Estimates from a network trained on simulations for materials that may not exist (not simulated directly):

We ran ML-LDA on ErIr3B2 (P6/mmm) and found that its shear modulus is 142 GPa.
We ran ML-PBEsol on Ag5 La6 Sn1 (Immm, no. 71) and found that its shear modulus is 17 GPa.
When Ba1 Cd2 O3 Tl3 (Cmmm, no. 65) is calculated with ML-r2SCAN+rVV10, the shear modulus is 18 GPa.
When Sr2CaP2 (Pnma) is calculated with ML-r2SCAN+U, the shear modulus is 20 GPa.
We ran ML-r2SCAN+rVV10 on Cs1 Mn1 S3 Tm1 (Cmcm, no. 63) and found that its shear modulus is 21 GPa.
We ran ML-r2SCAN on Au1 Si17 Ta36 Ti18 (R3m, no. 160) and found that its shear modulus is 90 GPa.
When Ag2 Bi2 La1 Mg1 (P-3m1, no. 164) is calculated with ML-r2SCAN, the shear modulus is 17 GPa.
When Ag1 Au1 Bi2 Sr2 (P-6m2, no. 187) is calculated with ML-r2SCAN+rVV10, the shear modulus is 26 GPa.
We ran ML-r2SCAN+rVV10 on ordered Sb2Se1.5S1.5 (Pmc2_1, no. 26) and found that its shear modulus is 16 GPa.
We ran ML-r2SCAN on Co1 Mn4 P1 (P4/mmm, no. 123) and found that its shear modulus is 68 GPa.
We ran ML-r2SCAN+rVV10 on Au1 Ni1 Pt1 Se4 (Pmmm, no. 47) and found that its shear modulus is 24 GPa.
We ran ML-r2SCAN on ThAg2Al2 (P3m1) and found that its shear modulus is 44 GPa.